formula & theory & remark & electron barrier from La0.5Bi0.5Al0.25Sc0.75O3 into KNbO3 [eV] \\
\hline
La0.5Bi0.5Al0.25Sc0.75O3/potassium niobate, strained to KTaO3 (001) & an ML model of a dielectric-dependent hybrid with spin–orbit coupling & this method failed a lab check & -1.64 \\